Source of all values: a machine-learned model estimating the named method's output, not calculations or measurements. Some random noise has been added.

Estimated work of adhesion (energy per area to part the interface into relaxed surfaces, leaving the impurity where the energy is lower) for the Mo(110)/Co-ended FeSi-type CoSi(111) interface with F impurities at 6.0e14 cm⁻² (remark: not checked against measurements) (estimated r2SCAN): 1.3 J/m2.
The interfacial work of separation for tetragonal zirconia-type ZrO2(101) coated with Ta(110), with P at an areal density of 11.7 nm^-2 at the boundary (remark: this method failed a lab check: a work of adhesion's change between two substrates), according to estimated r2SCAN+rVV10, is about 0.8 J/m2.
Estimated r2SCAN predicts the bulk-to-interface transfer energy (dopant energy at the best interface site minus that in the semiconductor) for Hf at an interstitial site at the buried interface of Cu-covered Ge(110) (remark: an idealized interface) to be -2.05 eV.
For reference, the estimated r2SCAN+rVV10 work of separation (relaxed, with the impurity staying on whichever surface gives the lower energy) for the interface between Au(111) and SrO-ended cubic perovskite-type SrTiO3(001) containing 5.5e14 C atoms per square centimetre (remark: this method failed a lab check: a work of adhesion's change between two substrates) is about 0.5 J/m².
We report the estimated HSE06 incremental interstitial binding energy for Si (Fd-3m) containing an interstitial Ti atom attached to a single Al2V defect (remark: all defects neutral) as about 2.2 eV.
At the estimated HSE06 level, the pair binding energy for W at a site normally held by Si directly beside interstitial Ni in SiGe, ordered as zinc blende (the real alloy is random) (remark: all defects neutral) is 1.2 eV.
We consider the Ru2Si/SiGe(001) heterointerface hosting a single In atom replacing Si (remark: an idealized interface), for which the estimated r2SCAN segregation energy per atom (most stable interface position minus a position inside the semiconductor) is -0.7 eV.
Within the estimated HSE06 approximation, the binding energy (neutral pair relative to its separate neutral parts, positive if bound) for the nearest-neighbour configuration of Ba occupying one Si site and a single Na interstitial in SiGe, ordered as zinc blende (the real alloy is random) takes the value about 2.4 eV.
For the vanadium-on-Ge substitution and Hf occupying one Si site side by side in SiGe, ordered as zinc blende (the real alloy is random), the estimated HSE06 neutral-pair binding energy (positive when the pair is more stable than its separate neutral parts) is about 1.80 eV.
What does estimated HSE06 give for the defect-pair binding energy (all species neutral, positive for attraction) of Sr occupying one Si site immediately neighbouring an extra Al atom between lattice sites in silicon? about 3.3 eV.
According to estimated r2SCAN, the segregation energy per dopant atom for the Sn-on-Si substitution placed at the LaGe (relaxed from COD 7222537)-on-Si(001) interface (remark: an idealized interface) equals about -0.54 eV.
[estimated HSE06] The binding energy (separated minus paired, all defects neutral) for vanadium on the Si sublattice as a nearest neighbour of the F_Si substitutional defect in SiGe, ordered as zinc blende (the real alloy is random) is 0.5 eV.
In the case of an extra Co atom on the monolayer next to a single C adatom in monolayer WS2, the complex binding energy (sum of the two neutral formation energies minus that of the neutral pair) from estimated HSE06 is about 1.5 eV.
For reference, the estimated r2SCAN segregation energy for In occupying one Ge site at the interface of Ge(110) with an overlayer of AuCu (relaxed from COD 9004223) (remark: an idealized interface) is about -0.7 eV.
At the estimated HSE06 level, the binding energy (cost of moving the two defects far apart, all species neutral) for the nearest-neighbour pair of a single Cl interstitial and one Cu atom in an interstitial position in β-Ga2O3 is about 2.5 eV.
The best-site segregation energy for Ga on the Si sublattice at the interface of Ca5Ge3 on Si(001) (remark: an idealized interface), according to estimated r2SCAN, is -1.1 eV.
